Approximate values: calculated results with some random noise added.

For Si_Al, Si_Ga or Si_In at the In0.5Al0.5As/In0.5Ga0.5As(001) interface (1.44×10¹⁴ atoms/cm²), the approximate HSE06 hybrid DFT energy relative to the main interface site (in place of In, in the second atomic layer of In0.5Ga0.5As) is 0.0 eV.
The approximate r2SCAN meta-GGA data give the energy relative to the main interface site (in place of Si, in the third atomic layer of Si) for Ga in place of Ge or Si at the interface of Si0.5Ge0.5 on Si(001) (1.69×10¹⁴ per cm²) (remark: the alloy is an ordered stand-in) as 0.2 eV.
The energy relative to the main interface site (in place of Ge, in the second atomic layer of Si0.5Ge0.5) obtained with approximate r2SCAN meta-GGA for Te substituting for Ge or Si at the Si0.5Ge0.5/Si(110) heterointerface (1.19×10¹⁴ atoms/cm²) (remark: the alloy is an ordered stand-in) is 0.03 eV.
Going by approximate r2SCAN meta-GGA, the energy relative to the main interface site (in place of Ga, in the third atomic layer of GaN) for Mn replacing Al or Ga at the interface of Al0.25Ga0.75N grown on GaN(0001) (2.85×10¹⁴ atoms/cm²) should be 0.1 eV.
[approximate r2SCAN meta-GGA] The energy relative to the main interface site (in place of Ge, in the interior of Si0.25Ge0.75) for Zn in place of Ge or Si at the interface of Ge on Si0.25Ge0.75(001) (1.59×10¹⁴ per cm²) (remark: the alloy is an ordered stand-in) is 0.15 eV.
The approximate HSE06 hybrid DFT value of the energy relative to the main interface site (in place of As, in the second atomic layer of AlAs) for oxygen occupying the arsenic site at the boundary between the AlAs layer and the underlying GaAs(001) (1.56×10¹⁴ atoms/cm²) (remark: a nearly equal site gives another shift) is about 0.08 eV.
System: Al in place of Ge or Si at the interface of Si0.5Ge0.5 on Ge(001) (1.55×10¹⁴ per cm²) (remark: the alloy is an ordered stand-in); functional: approximate HSE06 hybrid DFT; energy relative to the main interface site (in place of Si, in the interior of Si0.5Ge0.5): 0.20 eV.
For Mg substituting for Ge or Si at the Si0.75Ge0.25/Si(001) heterointerface (1.69×10¹⁴ atoms/cm²) (remark: the alloy is an ordered stand-in), the energy relative to the main interface site (in place of Ge, in the second atomic layer of Si0.75Ge0.25) at the approximate r2SCAN meta-GGA level of theory is about 0.04 eV.
The value we adopt for the approximate r2SCAN meta-GGA energy relative to the main interface site (in place of Si, in the interior of Si) of Zn substituting for Ge or Si at the Si0.5Ge0.5/Si(111) heterointerface (1.95×10¹⁴ atoms/cm²) (remark: the alloy is an ordered stand-in) is about 0.45 eV.
Note on C replacing As or P at the interface of In0.5Ga0.5As grown on InP(001) (1.43×10¹⁴ atoms/cm²): energy relative to the main interface site (in place of P, in the fourth atomic layer of InP) with approximate r2SCAN meta-GGA is about 0.1 eV.
The energy relative to the main interface site (in place of Si, in the second atomic layer of Si) obtained with approximate r2SCAN meta-GGA for interstitial Br at the Ge/Si(111) interface (1.95×10¹⁴ atoms/cm²) (remark: another sort of site lies lower) is -0.84 eV.
The approximate r2SCAN meta-GGA value of the energy relative to the main interface site (in place of Ge, in the interior of Ge) for Pb in place of Ge or Si at the interface of Ge on Si(111) (1.95×10¹⁴ per cm²) is about 0.11 eV.
For reference, the approximate HSE06 hybrid DFT energy relative to the main interface site (as an interstitial, in the interior of InP) for the In0.5Al0.5As/InP(001) heterojunction with an interfacial F interstitial (1.43×10¹⁴ atoms/cm²) is about 0.79 eV.
Based on approximate HSE06 hybrid DFT, the energy relative to the main interface site (in place of Ga, in the interior of Al0.5Ga0.5As) for Fe replacing Al or Ga at the interface of Al0.5Ga0.5As grown on GaAs(001) (1.56×10¹⁴ atoms/cm²) is estimated at 0.0 eV.
Within the approximate r2SCAN meta-GGA approximation, the energy relative to the main interface site (in place of Ge, in the first atomic layer of Si0.25Ge0.75) for substitutional Se on Ge or Si sites at the Ge/Si0.25Ge0.75(001) interface (1.59×10¹⁴ atoms/cm²) (remark: the alloy is an ordered stand-in) takes the value 0.13 eV.
Going by approximate r2SCAN meta-GGA, the energy relative to the main interface site (in place of Ge, in the interior of Ge) for S in place of Ge or Si at the interface of Si0.5Ge0.5 on Ge(001) (1.55×10¹⁴ per cm²) (remark: the alloy is an ordered stand-in) should be about 0.3 eV.
For the energy relative to the main interface site (in place of Ga, in the interior of GaAs) of Ge replacing Al or Ga at the interface of Al0.25Ga0.75As grown on GaAs(001) (1.56×10¹⁴ atoms/cm²), approximate r2SCAN meta-GGA yields 0.01 eV.
Checked the approximate HSE06 hybrid DFT energy relative to the main interface site (in place of Ge, in the interior of Si0.5Ge0.5) for the Si0.5Ge0.5/Ge(001) heterojunction with an interfacial Ge or Si atom replaced by Se (1.55×10¹⁴ atoms/cm²) (remark: the alloy is an ordered stand-in) and got 0.0 eV.
